# Properties predicted by machine learning for possibly hypothetical materials

Calculations on Pt₃MoMn₁₇Zr₃ [Imm2, no. 44] with ML-DFT (r2SCAN) yield an atomization energy per atom of 4.17 eV/atom.

With ML-DFT (r2SCAN), we obtain for Co₂Y₃Si [C2/c, no. 15] an atomization energy per atom of 4.74 eV/atom.

With ML-r2SCAN+rVV10, we obtain for C₁₀H₇IBr₄O₇ [P1̄, no. 2] an atomization energy per atom of 4.55 eV/atom.

With ML-r2SCAN+rVV10, we obtain for Rb₃AsSe₄ [Pnma, no. 62] an atomization energy per atom of 3.03 eV/atom.

Calculations on Ag₂AuV [P1̄, no. 2] with ML-DFT (r2SCAN) yield an atomization energy per atom of 3.48 eV/atom.

Calculations on Y3TaZn3CuOs2 [Immm] with ML-DFT (r2SCAN) yield an atomization energy per atom of 4.79 eV/atom.

With ML-DFT (r2SCAN), we obtain for Ag₂PtSc₈ [C2/m, no. 12] an atomization energy per atom of 4.33 eV/atom.

Calculations on Rh₈Sc₁₀Mg₃ [P4/mmm, no. 123] with ML-DFT (r2SCAN) yield an atomization energy per atom of 5.04 eV/atom.

Calculations on GaIn₃Tl₄K₈F₃₂ [P2/m, no. 10] with ML-DFT (r2SCAN) yield an atomization energy per atom of 3.77 eV/atom.

Calculations on Bi₄Cu₂Se [R3̄m, no. 166] with ML-r2SCAN+rVV10 yield an atomization energy per atom of 2.99 eV/atom.

With ML-r2SCAN+rVV10, we obtain for GaAu [P6₃/mmc, no. 194] an atomization energy per atom of 3.59 eV/atom.

With ML-r2SCAN+rVV10, we obtain for PtSnCS6 [P21/c] an atomization energy per atom of 4.21 eV/atom.

Calculations on Sn₂Pd₃Lu [P6mm, no. 183] with ML-DFT (r2SCAN) yield an atomization energy per atom of 4.59 eV/atom.

Calculations on CuMnBaTe₃ [P2₁/m, no. 11] with ML-r2SCAN+rVV10 yield an atomization energy per atom of 3.73 eV/atom.

With ML-DFT (r2SCAN), we obtain for Ir₂YGe₂ [P4/nmm, no. 129] an atomization energy per atom of 6.08 eV/atom.

With ML-r2SCAN+rVV10, we obtain for FePbCl₆ [C2/c, no. 15] an atomization energy per atom of 2.96 eV/atom.

Calculations on AlSrN₂ [C2/m, no. 12] with ML-r2SCAN+rVV10 yield an atomization energy per atom of 4.90 eV/atom.

With ML-r2SCAN+rVV10, we obtain for proustite Ag₃AsS₃ an atomization energy per atom of 3.26 eV/atom.

Calculations on Ca2ZnAu3 [Cm] with ML-DFT (r2SCAN) yield an atomization energy per atom of 3.37 eV/atom.

Calculations on InGe₃S₄ [Pm3̄m, no. 221] with ML-r2SCAN+rVV10 yield an atomization energy per atom of 3.62 eV/atom.

Calculations on Pt₅IrMn₆ [Immm, no. 71] with ML-DFT (r2SCAN) yield an atomization energy per atom of 5.32 eV/atom.

Calculations on VSrCsO₄ [P2₁/m, no. 11] with ML-r2SCAN+rVV10 yield an atomization energy per atom of 5.55 eV/atom.

With ML-r2SCAN+rVV10, we obtain for NbK₂SCl₅ [I4mm, no. 107] an atomization energy per atom of 3.89 eV/atom.

With ML-DFT (r2SCAN), we obtain for Nb2W4C3P3 [C2/c] an atomization energy per atom of 6.94 eV/atom.